amorphous Al52Ti33Ca15 oxide / ML-r2SCAN+rVV10 (remark: a learned potential made the glass) / formation energy per atom (E_form): -3.29 eV/atom
a-Hf0.55Si0.45O1.217N0.522 / ML-r2SCAN+rVV10 (remark: a learned potential made the glass) / formation energy per atom (E_form): -2.73 eV/atom
amorphous Ge8Al85Sb7 / ML-r2SCAN+rVV10 (remark: a learned potential made the glass) / formation energy per atom (E_form): 0.08 eV/atom
amorphous 35.1Ta2O5-43.2ZrO2-21.6TiO2 (mol%) / ML-r2SCAN+rVV10 (remark: a learned potential made the glass) / formation energy per atom (E_form): -3.26 eV/atom
amorphous 35.1Al2O3-41.9HfO2-23BaO (mol%) / ML-r2SCAN+rVV10 (remark: a learned potential made the glass) / formation energy per atom (E_form): -3.42 eV/atom
amorphous 75SiO2-19CaO-6TiO2 (mol%) / ML-r2SCAN+rVV10 (remark: a learned potential made the glass) / formation energy per atom (E_form): -3.06 eV/atom
Cu61Mg39 amorphous alloy (mass density 2.661 g cm⁻³) / ML-r2SCAN+rVV10 (remark: a learned potential made the glass) / formation energy per atom (E_form): 0.14 eV/atom
amorphous In80Sn13Zn7 oxide / ML-r2SCAN+rVV10 (remark: a learned potential made the glass) / formation energy per atom (E_form): -1.76 eV/atom
amorphous 73.7ZrO2-21.1SiO2-5.3Ga2O3 (mol%) / ML-r2SCAN+rVV10 (remark: a learned potential made the glass) / formation energy per atom (E_form): -3.37 eV/atom
a-Ni48Ge34N18 / ML-r²SCAN (remark: a learned potential made the glass) / formation energy per atom (E_form): 0.01 eV/atom
a-C94H6 (mass density 3.118 g cm⁻³) / ML-r2SCAN+rVV10 (remark: a learned potential made the glass) / formation energy per atom (E_form): 0.57 eV/atom
a-Ga0.9Al0.1O0.896N0.403 / ML-r2SCAN+rVV10 (remark: a learned potential made the glass) / formation energy per atom (E_form): -1.63 eV/atom
amorphous Si58Hf42 oxide / ML-r2SCAN+rVV10 (remark: a learned potential made the glass) / formation energy per atom (E_form): -3.23 eV/atom
a-Sr0.52La0.48O0.349N0.594 / ML-r2SCAN+rVV10 (remark: a learned potential made the glass) / formation energy per atom (E_form): -1.87 eV/atom
amorphous Fe70P8C13Si9 / ML-r²SCAN (remark: a learned potential made the glass) / formation energy per atom (E_form): 0.05 eV/atom
a-Fe48P29Si23 / ML-r²SCAN (remark: a learned potential made the glass) / formation energy per atom (E_form): -0.11 eV/atom